Surrogate-model predictions

surrogate r2SCAN+rVV10 run on Pt3Sn(111) on LaOBr(001) (matlockite structure) (remark: this method failed a lab check: a work of adhesion's change between two substrates) finished: interfacial work of separation = 0.4 J m⁻²
surrogate r2SCAN+rVV10 run on Im-3m W(100) on Fm-3m ZrB12(100) finished: interfacial work of separation = 5.3 J m⁻²
surrogate r2SCAN+rVV10 run on I4/m Ti4O5(100) on I4/m Ta4N5(100) finished: interfacial work of separation = 4.4 J m⁻²
surrogate r2SCAN+rVV10 run on Pm-3m MgPd(100) on P4/mmm K2PtCl4(001) (remark: this method failed a lab check: work of separation) finished: interfacial work of separation = 0.5 J m⁻²
surrogate r2SCAN+rVV10 run on LaRh2(110) covered by Zr5Te4(100) finished: interfacial work of separation = 1.9 J m⁻²
surrogate r2SCAN+rVV10 run on Fm-3m YH2(111) on P63mc ZnO(0001)A (remark: this method failed a lab check: work of separation) finished: interfacial work of separation = 3 J m⁻²
surrogate r2SCAN+rVV10 run on FeNi3(100) covered by scandium antimonide (100) finished: interfacial work of separation = 2.8 J m⁻²
surrogate r2SCAN+rVV10 run on hexagonal cadmium selenide (10-10) covered by ruthenium(0001) (remark: this method failed a lab check: work of separation) finished: interfacial work of separation = 1.8 J m⁻²
surrogate r2SCAN+rVV10 run on strontium(10-10) covered by iron(110) finished: interfacial work of separation = 2.3 J m⁻²
surrogate r2SCAN+rVV10 run on Cmcm ScSi(111) on I4/m Ti4O5(100) finished: interfacial work of separation = 2.1 J m⁻²
surrogate r2SCAN+rVV10 run on Fm-3m LaSb(100) on Pm-3m AuZn(110) finished: interfacial work of separation = 1.4 J m⁻²
surrogate r2SCAN+rVV10 run on P4/mmm CuAu(110) on P63/mmc RhTe(10-11) finished: interfacial work of separation = 2 J m⁻²
surrogate r2SCAN+rVV10 run on technetium(0001) covered by gold(111) finished: interfacial work of separation = 3.3 J m⁻²
surrogate r2SCAN+rVV10 run on Pm-3m PaIr3(111) on Fm-3m TiC(100) finished: interfacial work of separation = 2.8 J m⁻²
surrogate r2SCAN+rVV10 run on SrGa4(112) covered by niobium monoxide (110) finished: interfacial work of separation = 1.6 J m⁻²
surrogate r2SCAN+rVV10 run on AuSn(0001) covered by TiTc(110) finished: interfacial work of separation = 3.1 J m⁻²
surrogate r2SCAN+rVV10 run on monoclinic HZO(001) [ferroelectric hafnia (100)] covered by Sc4C3(100) finished: interfacial work of separation = 2 J m⁻²
surrogate r2SCAN+rVV10 run on dimolybdenum nitride (101) covered by Ni2In3(10-10) finished: interfacial work of separation = 4.1 J m⁻²
surrogate r2SCAN+rVV10 run on Pm-3m Cu3Au(111) on Fm-3m Li2Te(110) (remark: this method failed a lab check: work of separation) finished: interfacial work of separation = 1 J m⁻²
surrogate r2SCAN+rVV10 run on Pm-3m SrHg(111) on P63mc MoN(11-20) finished: interfacial work of separation = 2.2 J m⁻²
surrogate r2SCAN+rVV10 run on magnesium oxide (100) covered by diplatinum silicide (101) (remark: this method failed a lab check: work of separation) finished: interfacial work of separation = 0.8 J m⁻²
surrogate r2SCAN+rVV10 run on strontium indate (001) covered by LaZn(100) (remark: this method failed a lab check: work of separation) finished: interfacial work of separation = 2.2 J m⁻²
surrogate r2SCAN+rVV10 run on SrGa2Te4(110) covered by V3Sb(111) (remark: this method failed a lab check: work of separation) finished: interfacial work of separation = 2.6 J m⁻²
surrogate r2SCAN+rVV10 run on Zr5Ge3(10-10) covered by TmMg(100) finished: interfacial work of separation = 2.8 J m⁻²